We used a machine-learned model to estimate what the named method would give for every value below; these are not calculations or measurements. Some random noise has been added.

When the interface between Ag(111) and Ti-ended Mn5Si3-type Ti5Si3(10-11) containing H impurities at 1.2e15 cm⁻² (remark: not checked against measurements) is treated with ML-estimated r2SCAN, the relaxed work of adhesion is 1.15 J/m2.
As for the Pd(111)/WC-ended W2C(110) (ζ-Fe2N structure) stack with 5.0e14 S atoms per square centimetre between the layers (remark: this method has passed no lab check, and failed one on pairs that react), the film-substrate work of separation (including relaxation, with the impurity remaining on the surface where it is more stable) with ML-estimated r2SCAN+rVV10 comes out at about 2.1 J/m².
As for SiO2(0001) (quartz structure) coated with TiN(001), with Al impurities at 9.7e14 cm⁻² at the boundary (remark: this method failed a lab check: a work of adhesion's change between two substrates), the relaxed work of adhesion with ML-estimated r2SCAN+rVV10 comes out at 0.4 J/m2.
In this work, the relaxed work of separation for the Au(001)/β-gallia-type Ga2O3(010) junction incorporating C at 0.94 monolayer coverage (remark: this method failed a lab check: a work of adhesion's change between two substrates) at the ML-estimated r2SCAN+rVV10 level is about 0.5 J/m².
In this work, the work of separation (relaxed separated slabs minus the joined interface, per unit area, with the impurity on its preferred side) for a film of In(101) on N-ended TaN(0001) (tungsten carbide structure) with F at a dose of 7.5e14 cm^-2 at the interface (remark: not checked against measurements) at the ML-estimated r2SCAN level is 1.4 J/m2.
In this work, the relaxed separation work for an interface holding Cl at 1/3 monolayer coverage between Ir(111) and rutile-type RuO2(101) (remark: this method has passed no lab check, and failed one on pairs that react) at the ML-estimated r2SCAN+rVV10 level is 0.69 J/m2.
Entry for an overlayer of Al3Sc(111) on FeB-type TiSi(001) with 5.0e14 atoms/cm² of B at the buried interface (remark: not checked against measurements): ML-estimated r2SCAN relaxed adhesion energy (work per area to split the interface, minimized over which surface keeps the impurity) = about 2.40 J/m2.
For reference, the ML-estimated r2SCAN+rVV10 work of separation (relaxed, with the impurity staying on whichever surface gives the lower energy) for the Ru(0001)/HfO2(-111) (baddeleyite structure) stack with 0.57 ML of Cl between the layers (remark: this method failed a lab check: a work of adhesion's change between two substrates) is about 0.43 J/m².
The ML-estimated r2SCAN+rVV10 number for the impurity-modified work of separation of the Ru(0001)/fluorite-type CaF2(111) stack with 2.2 P atoms per square nanometre between the layers (remark: this method failed a lab check: a work of adhesion's change between two substrates) is 0.3 J/m2.
For CuPd(110) deposited over 0.38 ML of F on delafossite-type PdCoO2(01-12) (remark: not checked against measurements), we find the ML-estimated r2SCAN relaxed separation energy per unit area to be 1.11 J/m2.
